{"compound": "barium metavanadate (BaV2O6)", "space_group": "P-1, #2", "system": "one barium and one vanadium atom with their lattice sites swapped, charge: 0", "method": "ML-r2SCAN+U", "E_f (close antisite pair) [eV]": 4.66}
{"compound": "Y5InGe2", "space_group": "I4/mcm", "system": "In and Ge on each other's sites, charge: 0", "method": "ML-r2SCAN", "E_f (close antisite pair) [eV]": 0.68}